Surrogate-model predictions

VB₂ (101̄1)/ScAlN₂ (100) [wurtzite (11-20)] stack / ML-predicted r²SCAN+rVV10 (remark: this method failed a lab check: work of separation) / separation work 1.82 J/m2
SrGa₄ (101)/Sn (100) stack / ML-predicted r²SCAN+rVV10 / separation work 1.15 J/m2
TiW (110) [bcc (110)]/Ti₃Ge (110) stack / ML-predicted r²SCAN+rVV10 / separation work 3.82 J/m2
tetragonal YSi₂ (001)/CdSnP₂ (100) stack / ML-predicted r²SCAN+rVV10 (remark: this method failed a lab check: work of separation) / separation work 1.21 J/m2
Pd₂Si (101̄0)/Hf₂Si (101) stack / ML-predicted r²SCAN+rVV10 / separation work 3.88 J/m2
SiO₂ (001) [P4₁2₁2]/K₂SnCl₆ (100) stack / ML-predicted r²SCAN+rVV10 / separation work 1.58 J/m2
P63/mmc Zr(10-10) on I4/mcm Mo5Ge3(100) / ML-predicted r²SCAN+rVV10 / separation work 3.65 J/m2
ThGe (100)/SrMg (110) stack / ML-predicted r²SCAN+rVV10 / separation work 1.36 J/m2
Ni (111)/TaC (001) (rock salt type) interface / ML-predicted r²SCAN+rVV10 (remark: this method has passed no lab check, and failed one on pairs that react) / ideal work of separation (W_sep) 3.27 J/m2
GaAs (111)A/CaZn₂As₂ (0001) stack / ML-predicted r²SCAN+rVV10 / separation work 1.02 J/m2
P4/mmm CoPt(100) on Fd-3m YPt2(100) / ML-predicted r²SCAN+rVV10 / separation work 3.79 J/m2
Ni₃Si (100)/cubic C (110) stack / ML-predicted r²SCAN+rVV10 (remark: this method failed a lab check: work of separation) / separation work 5.1 J/m2
YSb (100)/Ni₃Se₂ (101̄1) stack / ML-predicted r²SCAN+rVV10 / separation work 1.34 J/m2
Pm-3m HoTl(100) on P-3c1 Mg4Ta2O9(0001) / ML-predicted r²SCAN+rVV10 (remark: this method failed a lab check: work of separation) / separation work 1.72 J/m2
ThP (100)/NiSb (101̄1) stack / ML-predicted r²SCAN+rVV10 / separation work 2.21 J/m2
P63/mmc Nd(0001) on P-3m1 Ac2O3(0001) / ML-predicted r²SCAN+rVV10 (remark: this method failed a lab check: work of separation) / separation work 1.29 J/m2
V (100)/ZnGa₂Te₄ (100) stack / ML-predicted r²SCAN+rVV10 (remark: this method failed a lab check: work of separation) / separation work 1.99 J/m2
Sc₂S₃ (001)/SrO₂ (001) stack / ML-predicted r²SCAN+rVV10 / separation work 0.69 J/m2
AlTi₄N₃ (0001)/RuAl (110) stack / ML-predicted r²SCAN+rVV10 / separation work 5.29 J/m2
LaSn₃ (100)/Ti₉Se₂ (010) stack / ML-predicted r²SCAN+rVV10 / separation work 1.91 J/m2
Ti₂GaC (0001)/LaAsTe (001) stack / ML-predicted r²SCAN+rVV10 (remark: this method failed a lab check: work of separation) / separation work 2.81 J/m2
P63/mmc Hf(0001) on Immm Sr2PdO3(001) / ML-predicted r²SCAN+rVV10 (remark: this method failed a lab check: work of separation) / separation work 1.94 J/m2
Tl(0001) on TiAl-ended Ti3AlC(001) (antiperovskite structure) / ML-predicted r²SCAN+rVV10 (remark: this method has passed no lab check, and failed one on pairs that react) / ideal work of separation (W_sep) 1.62 J/m2
P-3m1 CaMg2N2(0001) on P63mc GaN(0001)B / ML-predicted r²SCAN+rVV10 / separation work 2.49 J/m2